README: all listed values are machine-learned estimates of what the stated method would give and should not be cited as calculations or measurements. Some random noise has been added.

Method: ML-r2SCAN+rVV10; property: work of adhesion (energy per area to part the interface into relaxed surfaces, leaving the impurity where the energy is lower); structure: the Pt(111)/Li2SiO3(100) (lithium metasilicate structure) stack with an amount of Cl equivalent to 0.60 ML between the layers (remark: this method failed a lab check: a work of adhesion's change between two substrates); value: about 0.5 J/m².
Within the ML-r2SCAN+rVV10 approximation, the relaxed separation work (lower of the values for leaving the impurity on the film or on the substrate) for Co(0001) deposited over O at 0.61 monolayer coverage on In2O3(11-20) (corundum structure) (remark: this method failed a lab check: a work of adhesion's change between two substrates) takes the value 0.5 J/m².
Our ML-r2SCAN estimate of the relaxed adhesion energy (work per area to split the interface, minimized over which surface keeps the impurity) for fluorite-type NiSi2(111) covered first with B at a coverage of 1 ML and then with Ag(111) (remark: not checked against measurements) is about 1.3 J/m2.
ML-r2SCAN+rVV10 predicts the relaxed interfacial work of separation for Pb(111) deposited over 1.11 ML of H on V-ended 211 MAX-type V2AlC(0001) (remark: this method has passed no lab check, and failed one on pairs that react) to be 1.15 J/m².
[ML-r2SCAN] The relaxed work of separation (impurity left on the energetically preferred surface) for the Bi(0001)/calcium hexaboride-type YB6(111) junction incorporating 5.2 atoms of Al per square nanometre (remark: not checked against measurements) is 0.53 J/m².
Using ML-r2SCAN+rVV10, we find that the relaxed adhesion energy (work per area to split the interface, minimized over which surface keeps the impurity) for La(111) on B-ended CuAl2-type Ta2B(001) with 14.2 S atoms per square nanometre where the two meet (remark: this method has passed no lab check, and failed one on pairs that react) is 0.5 J/m2.
Note that the ML-r2SCAN relaxed adhesion energy (work per area to split the interface, minimized over which surface keeps the impurity) for the CuAu(101)/TaN(110) (rock salt structure) junction incorporating 1.3e15 atoms/cm² of N (remark: not checked against measurements) is 0.3 J/m2.
Here the work of adhesion (energy per area to part the interface into relaxed surfaces, leaving the impurity where the energy is lower) for the interface between Y(0001) and Ta-ended CuAl2-type Ta2B(001) containing 3.7e14 atoms/cm² of S (remark: this method has passed no lab check, and failed one on pairs that react) is given by ML-r2SCAN+rVV10 as 2.6 J/m2.
The ML-r2SCAN+rVV10 value of the relaxed work of separation (cost per unit area of detaching the film, with the impurity on the more favourable face) for Al(111) in contact with TaB(101) (CrB structure) across an interface containing 4.2e14 atoms/cm² of N (remark: this method has passed no lab check, and failed one on pairs that react) is 2.7 J/m2.
We consider TiN(001) deposited over 0.30 ML of O on tungsten carbide-type TaN(10-10) (remark: not checked against measurements), for which the ML-r2SCAN relaxed interfacial work of separation is about 0.8 J/m2.
This section concerns the interface between Ru(0001) and fluorite-type SrF2(110) containing 11.7 atoms of O per square nanometre (remark: not checked against measurements), whose impurity-modified work of separation in ML-r2SCAN is about 0.3 J/m².
The short answer is that the ML-r2SCAN+rVV10 impurity-modified work of separation for a film of Sn(100) on Si3N4(0001) (β-silicon nitride structure) with C impurities at 8.7e14 cm⁻² at the interface (remark: this method failed its lab check) is 0.5 J/m².
Checked the ML-r2SCAN+rVV10 work of separation (relaxed separated slabs minus the joined interface, per unit area, with the impurity on its preferred side) for the Li(110)/wurtzite-type ZnO(10-10) stack with Mn at 12.9 atoms per nm² between the layers (remark: this method failed a lab check: a work of adhesion's change between two substrates) and got 1.4 J/m².
The table lists the ML-r2SCAN relaxed work of separation (cost per unit area of detaching the film, with the impurity on the more favourable face) for Au(111) on B-ended aluminium diboride-type TiB2(0001) with O at an areal density of 1.8 nm^-2 where the two meet (remark: not checked against measurements) as 1.40 J/m2.
ML-r2SCAN+rVV10 relaxed film-substrate work of separation for Ni(111) in contact with VN(110) (rock salt structure) across an interface containing H at an areal density of 5.1 nm^-2 (remark: this method has passed no lab check, and failed one on pairs that react): about 3.08 J/m².
For the Ag(111)-on-N-ended Ta2N(11-21) (ε-Fe2N structure) interface carrying Ti at a coverage of 0.20 ML (remark: not checked against measurements), the ML-r2SCAN relaxed film-substrate work of separation is 1.5 J/m2.
This section concerns Ir(001) on zabuyelite-type Li2CO3(001) with 6.8e14 atoms/cm² of Si where the two meet (remark: not checked against measurements), whose work of separation in ML-r2SCAN is about 0.2 J/m2.
The ML-r2SCAN functional places the separation energy per unit area (after relaxation, impurity kept on the side that minimizes the energy) for Al3Sc(111)/Al-ended V2AlC(0001) (211 MAX structure) with Si at an areal density of 6.4 nm^-2 between film and substrate (remark: not checked against measurements) at about 1.49 J/m2.
